ZnS0.625Se0.125Te0.25/GaAs0.625P0.375 on AlAs(001) / ML-HSE06 + SOC (remark: this method failed a lab check) / CBO (second layer − the first layer) 0.01 eV
junction between GaAs0.875P0.125 and In0.625Ga0.375As0.25P0.75 (substrate: Ge(110)) / ML-HSE06 + SOC (remark: this method failed a lab check) / CBO (second layer − the first layer) -0.09 eV
InAs/In0.5625Ga0.4375P0.5625Sb0.4375 on InP(001) / ML-HSE06 + SOC (remark: this method failed a lab check) / CBO (second layer − the first layer) 0.67 eV
CdS0.9375Se0.0625/CdS0.6875Te0.3125 on InP(001) / ML-HSE06 + SOC (remark: this method failed a lab check) / CBO (second layer − the first layer) 0.06 eV
GaAs0.25P0.75/AlAs0.625P0.375 on Al0.5625Ga0.4375P(001) / ML-HSE06 + SOC (remark: this method failed a lab check) / CBO (second layer − the first layer) -0.56 eV
junction between Al0.625Ga0.375As0.125P0.875 and Zn0.5Cd0.5Se (substrate: Ge(110)) / ML-HSE06 + SOC (remark: this method failed a lab check) / CBO (second layer − the first layer) -0.45 eV
junction between In0.8125Al0.1875Sb and MgTe (substrate: InSb(110)) / ML-HSE06 + SOC (remark: this method failed a lab check) / CBO (second layer − the first layer) 1.12 eV
junction between In0.5Ga0.5P and In0.375Ga0.625As0.5625P0.4375 (substrate: GaAs(001)) / ML-HSE06 + SOC (remark: this method failed a lab check) / CBO (second layer − the first layer) -0.26 eV
junction between Zn0.4375Cd0.5625Se and Si0.03125Ge0.96875 (substrate: GaP(001)) / ML-HSE06 + SOC (remark: this method failed a lab check) / CBO (second layer − the first layer) 0.34 eV
junction between In0.8125Ga0.1875As and In0.1875Al0.0625Ga0.75Sb (substrate: Al0.8125Ga0.1875Sb(001)) / ML-HSE06 + SOC (remark: this method failed a lab check) / CBO (second layer − the first layer) 0.84 eV
junction between GaSb and In0.5625Ga0.4375As (substrate: GaSb(001)) / ML-HSE06 + SOC (remark: this method failed a lab check) / CBO (second layer − the first layer) -0.82 eV
junction between In0.5Ga0.5As0.75Sb0.25 and InAs0.4375P0.5625 (substrate: InP(110)) / ML-HSE06 + SOC (remark: this method failed a lab check) / CBO (second layer − the first layer) 0.00 eV
junction between In0.6875Ga0.3125As0.25P0.75 and Cd0.625Mg0.375S0.0625Se0.9375 (substrate: Hg0.25Zn0.75Se(001)) / ML-HSE06 + SOC (remark: this method failed a lab check) / CBO (second layer − the first layer) 0.00 eV
junction between InAs and In0.125Ga0.875Sb (substrate: InP(001)) / ML-HSE06 + SOC (remark: this method failed a lab check) / CBO (second layer − the first layer) 0.94 eV
junction between GaAs and In0.1875Ga0.8125As0.4375P0.5625 (substrate: In0.125Ga0.875P(110)) / ML-HSE06 + SOC (remark: this method failed a lab check) / CBO (second layer − the first layer) 0.05 eV
junction between In0.625Al0.0625Ga0.3125P and In0.0625Al0.9375P (substrate: GaAs0.9375Sb0.0625(001)) / ML-HSE06 + SOC (remark: this method failed a lab check) / CBO (second layer − the first layer) -0.29 eV